Surrogate-model predictions

Fm-3m SrSe(100) on F-43m ScAuSn(100) by estimated r²SCAN+rVV10 => interface separation energy 1.19 J/m^2